Estimated by a model fitted to DFT

Compound & Symmetry & Case & Method & Activation energy for migration [eV] \\
\hline
SiC & F-43m & interstitial Fe diffusion, 3C, charge +1 & surrogate HSE06 & 2.56 \\